Calculated results with some random noise added

The interstitial F atom in Ir [Fm-3m] (fcc) was studied in approximate r2SCAN, where its energy barrier for diffusion (excluding formation) (in all three dimensions) equals 1.5 eV.

Within approximate r2SCAN, Al_int(+3) in InGaZnO4 [P2/m] (ordered crystalline) (remark: r2SCAN's barrier changed by +0.46 eV from the smaller supercell to the larger, so it may not be converged in the cell's size; In r2SCAN a form with the displaced host atom further from the guest, or the host further rearranged, lies up to 0.2 eV below the lowest compact form) is found to have a migration barrier (along [0 1 0]) of 1.52 eV.

Within approximate r2SCAN, the +2 state of Pt on interstitial sites in YF3 (orthorhombic) is found to have a migration barrier (along [0 1 0]) of 1.97 eV.

Within approximate r2SCAN, the Na interstitial in the +1 charge state in CdTe [F-43m] (zinc-blende) is found to have a migration energy (in all three dimensions) of 0.34 eV.

Within approximate r2SCAN, arsenic hopping via vacancies in GaN [P63mc] (wurtzite, on N's site, paired with a vacancy of N, charge +1) is found to have a kinetic barrier to long-range diffusion (in all three dimensions) of 4.66 eV.

Within approximate r2SCAN, the Ga_La–V_La complex with charge -3 in hexagonal La2O3 is found to have a migration barrier (within the (0 0 1) plane) of 2.03 eV.

Within approximate r2SCAN, the Ta_Mo-V_Mo pair in Mo (bcc) is found to have a rate-limiting migration barrier (in all three dimensions) of 1.45 eV.

Within approximate r2SCAN, diffusing Be interstitials [+2] in zinc-blende ZnSe is found to have a migration enthalpy (in all three dimensions) of 1.05 eV.

Ru-vacancy-assisted migration of Ru-site vanadium in Ru was studied in approximate r2SCAN, where its migration barrier for 3D diffusion equals 2.08 eV.

Ge on interstitial sites, q = +2 in Ga2O3 [C2/m] (β-phase) was studied in approximate r2SCAN, where its energy barrier for diffusion (excluding formation) (along [0 1 0]) equals 0.73 eV.

Within approximate r2SCAN, the Sc_Al–V_Al complex in the -3 charge state in Al2O3 (corundum) is found to have a long-range migration barrier (in all three dimensions) of 2.44 eV.

Within approximate r2SCAN, the Br interstitial in charge state -1 in fluorite CaF2 is found to have a kinetic barrier to long-range diffusion (within the (1 1 1) plane) of 0.44 eV.

Within approximate HSE06, fluorine hopping via vacancies in LiTaO3 [R3c] (rhombohedral, on O's site, paired with a vacancy of O, charge +1) is found to have a migration energy (at least along [1 2 -1]) of 2.22 eV.

The As_Si–V_Si complex in charge state 0 in Si (diamond-cubic, unpaired electrons: 1) was studied in approximate r2SCAN, where its hopping barrier for long-range diffusion (in all three dimensions) equals 0.78 eV.

Within approximate r2SCAN, F_N with a neighbouring V_N in TaN [P-6m2] (WC-type) is found to have a rate-limiting migration barrier (within the (0 0 1) plane) of 3.23 eV.

P(As) diffusing via V(As) with charge -1 in GaAs [F-43m] (zinc-blende) was studied in approximate HSE06, where its activation energy for migration (in all three dimensions) equals 2.51 eV.